Rough figures, taken from calculations and perturbed at random

We ran approximate HSE06 on Ba on Hf's site next to Lu on Hf's site in monoclinic HfO2 (P21/c) and found that its E_bind (> 0 is attractive) for (Ba_{Hf}-Lu_{Hf})′′′ formed from Ba_{Hf}′′ + Lu_{Hf}′ is -0.08 eV.

When a P–vacancy defect pair (P_{Te}–V_{Cd}) in zinc blende cadmium(II) telluride (F-43m, No. 216) is calculated with approximate HSE06 (remark: the host may rearrange around P_Te–v_Cd(-1); P_Te–v_Cd can rearrange into a lower defect), the E_bind (> 0 is attractive) for (P_{Te}-V_{Cd})′ formed from P_{Te}′ + V_{Cd}× is 0.36 eV.

We ran approximate HSE06 on an Al–N defect pair (Al_{Sc}–N_{O}) in bixbyite scandium sesquioxide and found that its E_bind (> 0 is attractive) for (Al_{Sc}-N_{O})•••• formed from Al_{Sc}× + N_{O}•••• is 0.91 eV.

We ran approximate HSE06 on a F–La defect pair (F_{O}–La_{Zr}) in ordered Hf0.5Zr0.5O2 (Pc, No. 7) (compositionally ordered alloy) (remark: F_O–La_Zr(-2) has rearranged away from the named sites; the host may rearrange around F_O–La_Zr(-2)) and found that its E_bind (> 0 is attractive) for (F_{O}-La_{Zr})′′ formed from F_{O}′ + La_{Zr}′ is 0.51 eV.

When an Al–C defect pair (Al_{B}–C_{N}) in h-boron nitride (P6_3/mmc, No. 194) is calculated with approximate HSE06, the E_bind (> 0 is attractive) for (Al_{B}-C_{N})′ formed from Al_{B}× + C_{N}′ is -0.44 eV.

We ran approximate HSE06 on Al on La's site next to a vacancy of O in hexagonal La2O3 (P-3m1) and found that its E_bind (> 0 is attractive) for Fermi level at the conduction band minimum is 0.21 eV.

When a Ge–Fe defect pair (Ge_{Si}–Fe_{i}) in diamond cubic elemental silicon (Fd-3m, No. 227) is calculated with approximate HSE06, the E_bind (> 0 is attractive) for (Ge_{Si}-Fe_{i})• formed from Ge_{Si}× + Fe_{i}• is -0.13 eV.

When Ge on Al's site next to Zn on Al's site in wurtzite AlN (P63mc) is calculated with approximate HSE06, the E_bind (> 0 is attractive) for (Ge_{Al}-Zn_{Al})× formed from Ge_{Al}• + Zn_{Al}′ is 0.14 eV.

When a B–Mg defect pair (B_{Si}–Mg_{Si}) in 4H-carborundum is calculated with approximate HSE06 (remark: B_Si–Mg_Si can rearrange into a lower defect), the E_bind (> 0 is attractive) for (B_{Si}-Mg_{Si})′′′ formed from B_{Si}′ + Mg_{Si}′′ is -0.36 eV.

We ran approximate HSE06 on a F–vacancy defect pair (F_{O}–V_{Mg}) in magnesium monoxide (MgO) (Fm-3m, No. 225) and found that its E_bind (> 0 is attractive) for (F_{O}-V_{Mg})•• formed from F_{O}• + V_{Mg}• is 0.05 eV.

When a Fe–vacancy defect pair (Fe_{Ga}–V_{N}) in wurtzite gallium mononitride is calculated with approximate HSE06, the E_bind (> 0 is attractive) for neutral defects is 1.57 eV.

When a vacancy of Ge next to a vacancy of Ge in diamond-cubic Ge (Fd-3m) is calculated with approximate HSE06 (remark: v_Ge–v_Ge(0) may not be converged), the E_bind (> 0 is attractive) for neutral defects is 2.44 eV.

When a Ga–Ti defect pair (Ga_{Al}–Ti_{Al}) in alpha-aluminum(III) oxide is calculated with approximate HSE06 (remark: some electrons of Ga_Al(-2) may be the host's own), the E_bind (> 0 is attractive) for (Ga_{Al}-Ti_{Al})′′′ formed from Ga_{Al}′′ + Ti_{Al}′ is -0.51 eV.

We ran approximate HSE06 on a Cd–S defect pair (Cd_{Ga}–S_{P}) in zinc blende gallium monophosphide (F-43m, No. 216) and found that its E_bind (> 0 is attractive) for (Cd_{Ga}-S_{P})× formed from Cd_{Ga}′ + S_{P}• is 0.81 eV.

When an Al–N defect pair (Al_{Si}–N_{O}) in zircon-type ZrSiO4 is calculated with approximate HSE06, the E_bind (> 0 is attractive) for (Al_{Si}-N_{O})′′ formed from Al_{Si}′ + N_{O}′ is -1.25 eV.

We ran approximate HSE06 on C on P's site next to O on P's site in zinc-blende InP (F-43m) and found that its E_bind (> 0 is attractive) for Fermi level in the middle of the gap is 0.76 eV.

When a Mg–vacancy defect pair (Mg_{Al}–V_{O}) in rhombohedral lanthanum aluminium oxide is calculated with approximate HSE06, the E_bind (> 0 is attractive) for neutral defects is 4.37 eV.

When a vacancy–H defect pair (V_{Sn}–H_{i}) in rutile tin(IV) oxide is calculated with approximate HSE06 (remark: v_Sn–H_i can rearrange into a lower defect; v_Sn(-4) may not be converged; v_Sn can rearrange into a lower defect), the E_bind (> 0 is attractive) for Fermi level at the conduction band minimum is 3.12 eV.

When a Mg–O defect pair (Mg_{C}–O_{C}) in diamond (carbon) is calculated with approximate HSE06, the E_bind (> 0 is attractive) for (Mg_{C}-O_{C})• formed from Mg_{C}× + O_{C}• is 4.77 eV.

We ran approximate HSE06 on a Ge–H defect pair (Ge_{In}–H_{i}) in bixbyite diindium trioxide (Ia-3, No. 206) and found that its E_bind (> 0 is attractive) for neutral defects is -0.09 eV.

When a Ga–H defect pair (Ga_{Si}–H_{i}) in quartz (silicon(IV) oxide) (P3_221, No. 154) is calculated with approximate HSE06, the E_bind (> 0 is attractive) for (Ga_{Si}-H_{i})′′ formed from Ga_{Si}′ + H_{i}′ is -0.96 eV.

We ran approximate HSE06 on a Mg–vacancy defect pair (Mg_{Ga}–V_{Ga}) in beta-gallium sesquioxide (remark: Mg_Ga–v_Ga can rearrange into a lower defect; v_Ga can rearrange into a lower defect) and found that its E_bind (> 0 is attractive) for (Mg_{Ga}-V_{Ga})′′ formed from Mg_{Ga}′ + V_{Ga}′ is -0.46 eV.

When a P–O defect pair (P_{Si}–O_{i}) in zinc blende Si0.5Ge0.5 (F-43m, No. 216) (compositionally ordered alloy) is calculated with approximate HSE06 (remark: P_Si–O_i(+1) can rearrange into a lower defect; P_Si(+1) can rearrange into a lower defect), the E_bind (> 0 is attractive) for (P_{Si}-O_{i})• formed from P_{Si}• + O_{i}× is 0.12 eV.

We ran approximate HSE06 on Cl on Se's site next to Mo on W's site in 2H-WSe2 (P63/mmc) and found that its E_bind (> 0 is attractive) for (Cl_{Se}-Mo_{W})× formed from Cl_{Se}× + Mo_{W}× is 0.73 eV.